According to ML-r2SCAN, a (11-20)-oriented surface of AlAs [P63mc] has a surface energy of 0.75 J/m2.

At the ML-r2SCAN with hybrid band edges level, amorphous Hf0.7Sc0.3O1.13N0.48 on 4H-SiC (remark: a learned potential made the glass; this method failed a lab check) shows an electron barrier of 0.13 eV.